Rough figures, taken from calculations and perturbed at random

Q: What does approximate HSE06 give for C at a site normally held by S paired with the S monovacancy at nearest-neighbour distance in 2H-MoS2?
A: The pair binding energy at total charge -2 is 0.5 eV.

Task: estimate the approximate r2SCAN result for N_O + V_O complex in the +1 charge state in monoclinic HfO2.
Answer: migration barrier (along [1 -1 0]) 2.49 eV

Q: What does approximate r2SCAN give for substitutional N on the O sublattice diffusing with a O vacancy in the -1 charge state in MgO in Fm-3m (rock-salt)?
A: The hopping barrier for long-range diffusion (in all three dimensions) is 5.12 eV.

Q: What does approximate HSE06 give for a Sb_Si substitution beside antimony replacing a silicon atom in silicon?
A: The ε(+1/0) above the valence band maximum is 1.13 eV.